ML estimates (not simulated directly):

Calculations on MoSSe monolayer (S side down) in contact with Rh(110) with ML-r2SCAN+rVV10 yield an unrelaxed work of adhesion of 1.83 J/m^2.